ML estimates for known or invented materials:

compound; method; conduction offset (film less substrate) [eV]
P3_121 Te(10-10)/Cmcm AgCuS(010) interface; ML-r2SCAN+rVV10 with HSE06 band edges; -0.26